Predictions of a model fitted to DFT for real and hypothetical materials.

According to ML-r²SCAN, BaPrAlTiO6 (P4mm, tetragonal) has a mean electron mass of 1.1 electron masses.
According to ML-r²SCAN, Y2W2S9 (P-1, triclinic) has a mean electron mass of 1.8 electron masses.
According to ML-r2SCAN+U, NiGa2(P2O7)2 (P21/c) has a mean electron mass of 18 electron masses.
According to ML-r2SCAN+rVV10, K6InAs3Te14 (C2/c, monoclinic) has a mean electron mass of 0.6 electron masses.
At the ML-r2SCAN+rVV10 level, Lu3Ga5O12 (P2221, orthorhombic) shows a mean electron mass of 0.3 electron masses.
At the ML-r2SCAN+U level, Ca3Mo2S7 (Cc) shows a mean electron mass of 4 electron masses.
According to ML-r2SCAN+rVV10, Bi2InSe4I (Cmcm, orthorhombic) has a mean electron mass of 0.26 electron masses.
According to ML-r²SCAN, LiK3(SeO3)2 (P-3m1, trigonal) has a mean electron mass of 1.8 electron masses.
According to ML-r²SCAN, CaIn2TiO6 (R3) has a mean electron mass of 0.5 electron masses.
According to ML-r2SCAN+U, Ho2NiGeO6 (R-3, rhombohedral) has a mean electron mass of 4 electron masses.
According to ML-r2SCAN+U, MgNiPd2O6 (Cmmm, orthorhombic) has a mean electron mass of 1.4 electron masses.
At the ML-r2SCAN+rVV10 level, Rb2(OH)I (P21/m) shows a mean electron mass of 0.4 electron masses.
According to ML-r2SCAN+rVV10, CaRuO4 (Pbcn, orthorhombic) has a mean electron mass of 7 electron masses.
At the ML-r²SCAN level, TlSn2(P2O7)2 (P-1, triclinic) shows a mean electron mass of 3 electron masses.
At the ML-r²SCAN level, Ag2MgSnS4 (Pc, monoclinic) shows a mean electron mass of 0.23 electron masses.
At the ML-r²SCAN level, YSc2CuAg2S6 (P2/m, monoclinic) shows a mean electron mass of 0.9 electron masses.